Approximate values from a learned model for known or invented materials (not first-principles results).

crystal	space group	system	functional	remark	result
monoclinic VGa5BiN4	C2/c, No. 15	-	ML-DFT-r2SCAN	-	αV/3 at room temperature 8.2 ppm/K
monoclinic AlNO4	C2, No. 5	-	ML-HSEsol	-	estimated energy band gap 5.70 eV
monoclinic Sr6P2ON	C2/m, No. 12	-	ML-DFT-r2SCAN	-	electron-phonon resistivity at 300 K 81 μΩ cm
Ta2Si on ZnO(0001)	-	-	ML-r²SCAN with HSE06 band edges	this method failed a lab check	n-SBH -0.77 eV
In5Ge11Se84 glass (at.%)	-	-	ML-r²SCAN+rVV10	a learned potential made the glass	formation energy E_f -0.07 eV atom⁻¹
melt-quenched amorphous SiAlLaON (30.9 at.% Si, 5.8 at.% Al, 1.9 at.% La, 37.4 at.% O and 23.9 at.% N)	-	-	an ML model of a learned potential	-	specific mass 2.93 g/cc
AgNiSbS3	P212121	Ge on Sb's site	ML-r²SCAN with HSE06 band edges	further charges may be stable	E(1-/0) - E_VBM 0.69 eV
cubic HfPo2	Fm-3m, No. 225	-	ML-DFT-r2SCAN	without LO-TO splitting	ω_max(Γ) 136 1/cm